# Output of a DFT surrogate for materials that may not exist

We ran ML-r2SCAN on Ta$_{3}$La deposited on HfSiO$_{4}$ (remark: a learned potential made the glass; this method failed a lab check) and found that its effective work function is 3.72 eV.

We ran ML-r2SCAN on Pt$_{4}$Ni$_{2}$Cu (R$\bar{3}$m) and found that its bulk modulus is 230 GPa.